Machine-learning estimates, not calculations

bixbyite In2O3, Ni on the In site paired with a In vacancy carrying total charge -4 | surrogate r2SCAN | activation energy for migration: 1.9 eV
C [Fd-3m], Cl on C's site next to O on C's site | ML-HSE06 | pair binding energy for a Fermi level at the conduction band's bottom: 5.45 eV
baddeleyite-type HfO2, V_O-N_i complex | surrogate HSE06 | charge-neutral pair binding energy: 3.41 eV
theta-Al2O3, complex of a scandium atom occupying an aluminum site and a hydrogen interstitial | ML-HSE06 | defect-pair binding energy for Sc_Al(0) + H_i(+1) → Sc_Al–H_i(+1): 0.15 eV
3C-SiC, Cl in place of one C atom next to In substituting for Si | ML-predicted HSE06 (remark: shallow levels aren't counted) | +2/+1 ionization level above the VBM: 1.8 eV
monoclinic ZrO2, complex of iodine replacing an oxygen atom and niobium in place of one zirconium atom | ML-estimated HSE06 (remark: shallow levels aren't counted) | transition level below conduction band (0/-2): 0.34 eV
Hf0.5Zr0.5O2 in hafnia's polar orthorhombic form, with Hf and Zr in alternate (001) planes, substitutional Be on the Hf sublattice paired with a Li atom occupying a Zr site | ML-predicted HSE06 | complex binding energy, Be_Hf(-2) + Li_Zr(-1) → Be_Hf–Li_Zr(-3): 0.69 eV
crystalline InGaZnO4, with Ga and Zn ordered in rows, complex of a V_In vacancy and interstitial Cr | surrogate HSE06 | binding energy of the +3 complex: 3.79 eV